Surrogate-model predictions

## R-3m Bi (0001)/Pnma Sb<sub>2</sub>Se<sub>3</sub> (100) junction
ML-estimated r2SCAN+rVV10 results
remark: this method failed a lab check: work of separation
interface separation energy: 0.27 J/m2

## RuAl (110)/VB (111) interface
ML-estimated r2SCAN+rVV10 results
remark: this method has passed no lab check, and failed one on pairs that react
work of interfacial separation per unit area: 4.68 J/m2

## Pd (001)/baddeleyite-type ZrO<sub>2</sub> (111) interface
ML-estimated r2SCAN+rVV10 results
remark: this method failed a lab check: a work of adhesion's change between two substrates
work of interfacial separation per unit area: 1.27 J/m2

## Pm-3m HoHg (111)/Fm-3m Li<sub>2</sub>S (111) junction
ML-estimated r2SCAN+rVV10 results
remark: this method failed a lab check: work of separation
interface separation energy: 0.92 J/m2

## P6<sub>3</sub>/mmc Ti<sub>3</sub>Al (0001)/Pm-3m Ti<sub>3</sub>InN (100) junction
ML-estimated r2SCAN+rVV10 results
interface separation energy: 3.7 J/m2

## Pbcn CaNb2O6(100) on P63mc ZnO(11-20)
ML-estimated r2SCAN+rVV10 results
interface separation energy: 1.28 J/m2

## P4/mmm FePt (001)/F-43m ZnS (110) junction
ML-estimated r2SCAN+rVV10 results
remark: this method failed a lab check: work of separation
interface separation energy: 1.87 J/m2

## I4<sub>1</sub>md NbAs (101)/F-43m GaN (110) junction
ML-estimated r2SCAN+rVV10 results
remark: this method failed a lab check: work of separation
interface separation energy: 1.76 J/m2

## P6<sub>3</sub>/mmc Ho (10-10)/Pnnm FeP<sub>2</sub> (101) junction
ML-estimated r2SCAN+rVV10 results
remark: this method failed a lab check: work of separation
interface separation energy: 3.65 J/m2

## Fm-3m Rh(111) on P42/mnm MoO2(101)
ML-estimated r2SCAN+rVV10 results
interface separation energy: 2.57 J/m2

## P6/mmm LaCu<sub>2</sub> (0001)/Pm-3n Nb<sub>3</sub>Au (100) junction
ML-estimated r2SCAN+rVV10 results
interface separation energy: 3.55 J/m2

## Nb(110) on NbC(110) (rock salt structure)
ML-estimated r2SCAN+rVV10 results
remark: this method has passed no lab check, and failed one on pairs that react
work of interfacial separation per unit area: 5 J/m2

## R-3c GaF<sub>3</sub> (0001)/P-3m1 CaMg<sub>2</sub>N<sub>2</sub> (0001) junction
ML-estimated r2SCAN+rVV10 results
interface separation energy: 0.91 J/m2

## P4<sub>2</sub>/mnm CoGa<sub>3</sub> (001)/Pbam PbZrO<sub>3</sub> (001) junction
ML-estimated r2SCAN+rVV10 results
remark: this method failed a lab check: work of separation
interface separation energy: 1.45 J/m2

## P6<sub>3</sub>/mmc Ti (0001)/P4<sub>2</sub>/mnm MnO<sub>2</sub> (101) junction
ML-estimated r2SCAN+rVV10 results
remark: this method failed a lab check: work of separation
interface separation energy: 6.98 J/m2

## Sc (0001)/Ta<sub>2</sub>B (101) interface
ML-estimated r2SCAN+rVV10 results
remark: this method has passed no lab check, and failed one on pairs that react
work of interfacial separation per unit area: 3.9 J/m2

## Im-3m W (100)/Fm-3m Fe<sub>3</sub>Si (100) junction
ML-estimated r2SCAN+rVV10 results
interface separation energy: 5.54 J/m2

## Pm-3m HoRh(110) on Fm-3m Rb2PtCl6(110)
ML-estimated r2SCAN+rVV10 results
remark: this method failed a lab check: work of separation
interface separation energy: 1.85 J/m2

## Pbcn V2C(110) on Fm-3m Co2MnGa(110)
ML-estimated r2SCAN+rVV10 results
interface separation energy: 4.51 J/m2

## Al(001) on BaSO4(100) (baryte structure)
ML-estimated r2SCAN+rVV10 results
remark: this method failed a lab check: a work of adhesion's change between two substrates
work of interfacial separation per unit area: 0.52 J/m2

## R-3m KLuS<sub>2</sub> (0001)/Cmme Pb<sub>2</sub>OClF (001) junction
ML-estimated r2SCAN+rVV10 results
interface separation energy: 0.29 J/m2

## Fddd TiSi<sub>2</sub> (111)/Pnnm InS (100) junction
ML-estimated r2SCAN+rVV10 results
remark: this method failed a lab check: work of separation
interface separation energy: 0.6 J/m2

## P4<sub>1</sub>32 Ta<sub>3</sub>Al<sub>2</sub>C (110)/P-62m Pd<sub>2</sub>Ge (10-10) junction
ML-estimated r2SCAN+rVV10 results
interface separation energy: 4.17 J/m2

## orthorhombic LaCrO₃ (100) covered by cubic Sc₃InN (110)
ML-estimated r2SCAN+rVV10 results
remark: this method failed a lab check: work of separation
interface separation energy: 2.62 J/m2

## Pmmn TaNi3(001) on I4/mcm CoSn2(101)
ML-estimated r2SCAN+rVV10 results
interface separation energy: 2.91 J/m2

## Al(111) on LiCl(110) (rock salt structure)
ML-estimated r2SCAN+rVV10 results
remark: this method failed a lab check: a work of adhesion's change between two substrates
work of interfacial separation per unit area: 0.28 J/m2

## Pm-3n Nb<sub>3</sub>Pt (111)/F-43m ZnS (111)A junction
ML-estimated r2SCAN+rVV10 results
remark: this method failed a lab check: work of separation
interface separation energy: 2.77 J/m2

## Fm-3m Rb<sub>2</sub>Se (111)/P4/nmm CaHI (001) junction
ML-estimated r2SCAN+rVV10 results
interface separation energy: 0.16 J/m2

## P6<sub>3</sub>/mmc Ta<sub>2</sub>AlC (0001)/Cmcm BaPd (010) junction
ML-estimated r2SCAN+rVV10 results
interface separation energy: 1.63 J/m2

## P6/mmm ThNi<sub>2</sub> (10-10)/R-3m RbSmSe<sub>2</sub> (10-14) junction
ML-estimated r2SCAN+rVV10 results
remark: this method failed a lab check: work of separation
interface separation energy: 1.49 J/m2

## Re (0001)/B-terminated W<sub>2</sub>B (001) interface
ML-estimated r2SCAN+rVV10 results
remark: this method has passed no lab check, and failed one on pairs that react
work of interfacial separation per unit area: 5.37 J/m2

## Fm-3m YSb(100) on Pnma PbBr2(100)
ML-estimated r2SCAN+rVV10 results
remark: this method failed a lab check: work of separation
interface separation energy: 0.71 J/m2